1. (10$\bar{1}$1) Zr$_3$SbSe$_8$ surface (#166): ML-r2SCAN+rVV10 electron work function 5.41 eV
2. (012) Y$_2$GeSn surface (#11): ML-GGA-PBEsol electron work function 3.84 eV
3. (11$\bar{2}$0) MoSiC$_2$ surface (#186): ML-r²SCAN electron work function 4.50 eV
4. TiV (Cmmm), (131) surface: ML-r²SCAN electron work function 4.27 eV
5. CaPd4P2 (P42/mnm), (001) surface: ML-r²SCAN electron work function 3.31 eV
6. (121) ZrZnMo surface (#74): ML-r²SCAN electron work function 3.97 eV
7. PdSnTe2 (I-42d), (110) surface: ML-r2SCAN+rVV10 electron work function 4.74 eV
8. MgTa3 (P63/mmc), (20-21) surface: ML-r²SCAN electron work function 4.02 eV